Throughout this document, values are a machine-learned model's estimates of what the named functional would produce, not calculations or measurements. Some random noise has been added.

Result for the centre in HfZrO4 resulting from the capture of the H_i defect by the V_Zr defect, ML-estimated HSE06 level, complex binding energy (sum of the two neutral formation energies minus that of the neutral pair): 5.09 eV.
What does ML-estimated HSE06 give for the pair dissociation energy (energy needed to split the neutral pair into isolated neutral defects) of a single Ni interstitial adjacent to an interstitial Zn atom in In0.5Ga0.5As, with In and Ga in alternate (001) planes (the real alloy is mostly random)? 0.7 eV.
The ML-estimated HSE06 number for the defect-defect binding energy of a single H interstitial immediately neighbouring one H atom in place of a host O atom in SiO2 (remark: all defects neutral) is 2.6 eV.
For interstitial Al and Zn at an interstitial site in adjacent positions in the BN (P63/mmc) lattice, ML-estimated HSE06 gives the pair binding energy (neutral charge states, negative if unbound) as about 3.0 eV.
The ML-estimated HSE06 functional places the defect-pair binding energy for Re at a site normally held by Hf in the first coordination shell of substitutional La on the Hf site in HfO2 (P21/c) (remark: all defects neutral) at about 1.7 eV.
For an extra O atom between lattice sites and the As_Zr substitutional defect on neighbouring sites in ZrSiO4, ML-estimated HSE06 gives the binding energy (separated minus paired, all defects neutral) as 3.3 eV.
Note that the ML-estimated HSE06 pairing energy (isolated neutral defects minus neutral pair, positive if bound) for the 1NN complex of the O monovacancy with one Fe atom in place of a host Zn atom in wurtzite ZnO is 0.23 eV.
Applied to the 1NN complex of a single Al interstitial with one Sn atom in place of a host Y atom in Y2O3, ML-estimated HSE06 gives the association energy (energy released on pairing, with all species neutral) as 1.16 eV.
System: substitutional Fe on the Y site and a vacancy left by a missing Y atom side by side in bixbyite Y2O3; functional: ML-estimated HSE06; pair binding energy (neutral charge states, negative if unbound): 1.15 eV.
Within ML-estimated HSE06, the association energy (energy released on pairing, with all species neutral) for the Mn adatom and the Sb_Se substitutional defect side by side in monolayer WSe2 comes to about 2.1 eV.
ML-estimated HSE06 pair binding energy (energy of the isolated neutral defects minus that of the neutral pair) for the first-neighbour pair formed by one Au atom in an interstitial position and S occupying one O site in MgO (Fm-3m): 0.4 eV.
ML-estimated HSE06 predicts the association energy (energy released on pairing, with all species neutral) for a single N interstitial and a single Si atom replacing Te on neighbouring sites in ZnTe to be 3.4 eV.
With ML-estimated HSE06, the binding energy (neutral pair relative to its separate neutral parts, positive if bound) for interstitial Zr and Bi occupying one B site side by side in bulk hexagonal BN is 2.4 eV.
With exchange and correlation described by ML-estimated HSE06, the neutral-pair binding energy for a pair of adjacent defects in zinc-blende ZnTe comprising interstitial Pt and Ga on the Zn sublattice is 0.9 eV.
The short answer is that the ML-estimated HSE06 pairwise binding energy for a complex of substitutional Sb on the B site and a single Li atom replacing B at nearest-neighbour separation in BN (P63/mmc) (remark: all defects neutral) is 4.8 eV.
Q: What is the ML-estimated HSE06 pairwise binding energy for substitutional W on the Sr site as a nearest neighbour of Ta on the Ti sublattice in SrTiO3 (remark: all defects neutral)? A: 0.5 eV.
With ML-estimated HSE06, the pair binding strength (energy by which the neutral pair lies below its separate neutral constituents) for N occupying one O site and the Br_O substitutional defect in adjacent positions in the hafnon, HfSiO4 lattice is about 4.61 eV.
